## Ni₃Nb₂Sc₂MgO₁₂ (R3)
ML-r2SCAN results
mean lattice thermal conductivity with one isotope of each element at 300 K by the Boltzmann equation in r2SCAN: 7 W/(m K)

## TiMgLiSbO₆(213̄4) surface (R3)
ML-RPBE results
adsorption energy of O by RPBE: 2.5 eV

## non-crystalline Ge₄₂Se₉Te₄₉
an ML model of a learned potential results
density: 5.3 g/cm³

## SnZn₃Li₂P₄ (I4̄2m)
ML-r2SCAN results
shear modulus: 43 GPa

## In0.4375Ga0.5625As/ZnSe0.375Te0.625 on InP(110)
ML-HSE06+SOC results
remark: this method failed a lab check
electron barrier from the first layer into the second: 1.0 eV

## CaPdSn2 (Cmcm), (100) surface
ML-r2SCAN results
work function: 4.0 eV

## Sc₅Si₃/AlN(101̄0)
ML-r2SCAN results
interface energy: 1.5 J/m²

## film of orthorhombic SrHfO₃(001) on tetragonal BaSrTi₂O₆(110) [perovskite (100)]
ML-r2SCAN+rVV10 with HSE06 band edges results
valence offset (film less substrate): -0.4 eV

## ZrO₆S (Cmcm)
ML-r2SCAN results
estimated band gap: 2.9 eV

## FeCrO4 (Cmcm)
ML-r2SCAN+U results
formation energy: -1.7 eV/atom

## non-crystalline Si₀.₇₉Hf₀.₁₁W₀.₁O₂.₁
ML-r2SCAN+rVV10 results
remark: a learned potential made the glass
density: 3.3 g/cm³

## SnMgSb₂(110) surface (I4̄2d), from the bulk band edges
ML-HSE06 results
ionization potential: 5.0 eV

## Cu₂RaO₂ (I4₁/amd), V(Cu) migration, ion charge: 1, path: the easiest
ML-r2SCAN on a learned potential's paths results
migration barrier: 0.9 eV

## In2SnO5 (Cmcm), N on O's site
ML-HSE06 results
remark: further charges may be stable
transition level above valence band (+1/0): 0.8 eV

## YPtSr(112̄1) surface (P6̄2m)
ML-r2SCAN results
adsorption energy of H by r2SCAN: -0.9 eV

## non-crystalline Zn₀.₇₆Te₀.₁₇Zr₀.₀₇O₁.₂₄
ML-r2SCAN+rVV10 results
remark: a learned potential made the glass
Young's modulus: 80 GPa

## Pt₇SnLa₂Ge (Amm2)
ML-r2SCAN results
estimated band gap: 0.0 eV

## Rh₃Cu₆TlLu₂La₂ (Cmc2₁)
ML-r2SCAN+rVV10, quasi-harmonic to first order results
mean linear thermal expansion at 300 K by r2SCAN: 13 10⁻⁶/K

## a-ZrO₂ covered by crystalline NbTaN₂
ML-r2SCAN results
remark: a learned potential made the glass
unrelaxed work of separation: 2.1 J/m²

## Cd₄Be₂LuLiTe₈ (P3m1)
ML-r2SCAN results
estimated band gap: 1.6 eV

## interface of AlAsSb (62.5% Sb) with AlAs, strained to In₀.₂₅Al₀.₇₅As (001)
ML-HSE06+SOC results
remark: this method failed a lab check
hole barrier from the first layer into the second: 0.8 eV

## Pd₅NiV₂Sc₅ (Pnma)
ML-r2SCAN results
plasma frequency: 2.1 eV

## TaLi₆CsO₆ (R3̄m)
ML-r2SCAN results
bulk modulus: 94 GPa

## K5Li3Ti2S8 (C2/c)
ML-r2SCAN results
hole mass: 3 m_e